Approximate values from a learned model for possibly hypothetical materials.

ML-r2SCAN+rVV10 run on monolayer GaS on TiSe2 finished: unrelaxed work of separation W_sep = 0.2 J/m^2
ML-r2SCAN+rVV10 run on BeAlGaSe4 (P-3m1) finished: electron effective mass = 0.24 m_e
ML-r2SCAN meta-GGA run on LaY2Ta2O8F3 (C2/m) finished: predicted bandgap = 4.7 eV
ML-r2SCAN+rVV10 with HSE06 band edges run on Be4TeSe3 (P-43m), Se on Be's site (remark: further charges may be stable) finished: donor level (+/0) above Ev = 0.7 eV
ML-r2SCAN+rVV10 run on hexaiododisilane (SiI3) (R-3) finished: electron effective mass = 1.2 m_e
ML-r2SCAN meta-GGA run on TaSi2N4 (R3m) finished: heat of formation = -1.2 eV per atom
ML-r2SCAN+rVV10 run on NaAlTe2 (R-3m) finished: r2SCAN-BTE orientationally averaged lattice thermal conductivity at room temperature in the isotopically pure limit = 2.1 W/m-K
ML-r2SCAN meta-GGA run on Ba2PdPt4Ga3 (P-4m2), (001) slab finished: vacuum work function = 1.8 eV
ML-r2SCAN+rVV10 run on Zn3Cd3Te4Se2 (C2) finished: bulk modulus = 51 GPa
an ML model of a dielectric-dependent hybrid+SOC run on β-Al0.75In0.5Ga0.75O3/β-Al0.5Ga1.5O3 on β-Al0.5In0.5GaO3(001) (remark: this method failed a lab check) finished: conduction band offset of the second layer with respect to the first layer = 0.2 eV
ML-r2SCAN+rVV10 run on K2TeS4 (C2/m) finished: electron effective mass = 0.8 m_e
ML-r2SCAN+rVV10 with HSE06 band edges run on monolayer HfSe2 on HfSiS (remark: this method failed a lab check) finished: electron barrier height = 0.2 eV